Estimates, from a fitted model

For each compound: ML-estimated index n; ML-estimated melting temperature T_m [K]
As6Cu3O24W4 = 2.3 1021
AlH4NaO14P4 = 1.5 796
Rb2MgF4 = 1.4 1115
Fe1.05Mn0.01Pd0.048Ge0.912H6O6 = 1.7 735
Cs3IMg3O21S5 = 1.6 1063
TaAg3S4 = 2.3 1109
TbLuO3 = 2.0 2516
Cl3H4PZn = 1.7 366